Q: What does ML-r2SCAN+rVV10 with HSE06 band edges give for a Pt2B(0001) (P63/mmc)/TiS3(001) (P21/m) stack (remark: this method failed a lab check)?
A: The n-type Schottky barrier height is 0.23 eV.

Task: estimate the ML-r²SCAN result for IrCu5Ge2 in P-1.
Answer: unscreened plasma frequency 4.59 eV